Q: What does ML-HSE06 give for WO₂Br₂ [Pmc2₁]?
A: The electronic polarizability is 16 Å³ per formula unit.